{"compound": "triclinic In5Sn3Br12Cl3", "space_group": "P-1", "method": "ML-r2SCAN", "predicted band-gap energy [eV]": 2.64}
{"compound": "trigonal Cs2RbNa6P3 (cesium rubidium sodium phosphide)", "space_group": "P-3m1", "method": "ML-LAK", "predicted band-gap energy [eV]": 1.33}
{"compound": "monoclinic LaZrTaN3 (lanthanum zirconium tantalum nitride)", "space_group": "P21/m", "method": "ML-r2SCAN", "predicted band-gap energy [eV]": 0.00}
{"compound": "LuBiO4", "space_group": "C2/c", "method": "ML-r²SCAN0", "predicted band-gap energy [eV]": 3.03}